compound; method; remark; formation energy per atom (ΔE_f) [eV atom⁻¹]
amorphous Si51Al49 oxynitride with 11% N; ML-r²SCAN; a learned potential made the glass; -2.76
amorphous Si88Ti12 oxynitride with 26% N; ML-r²SCAN; a learned potential made the glass; -2.36
amorphous Ga11Si8As74S7; ML-r²SCAN+D3; a learned potential made the glass; -0.14
amorphous Al65Sb35 oxynitride with 32% N; ML-r²SCAN; a learned potential made the glass; -2.00
a-SiSbPSe (atomic ratio Si:Sb:P:Se = 7:18:39:36); ML-r²SCAN+D3; a learned potential made the glass; -0.07
a-AsTeSe (atomic ratio As:Te:Se = 44:31:25); ML-r²SCAN+D3; a learned potential made the glass; 0.06
a-Si–Ta–O (21.9 at.% Si, 9.8 at.% Ta and 68.3 at.% O); ML-r²SCAN; a learned potential made the glass; -2.93
a-SbSeS (atomic ratio Sb:Se:S = 12:31:57); ML-r²SCAN+D3; a learned potential made the glass; 0.05
amorphous As62Sr38 oxide; ML-r²SCAN; a learned potential made the glass; -2.36
amorphous Al48La28Ta24 oxide; ML-r²SCAN; a learned potential made the glass; -3.30
a-Sr–La–Si–O (21.4 at.% Sr, 14.1 at.% La, 7.3 at.% Si and 57.2 at.% O); ML-r²SCAN; a learned potential made the glass; -3.23
amorphous Ga35Ge12Te45Se8; ML-r²SCAN+D3; a learned potential made the glass; -0.27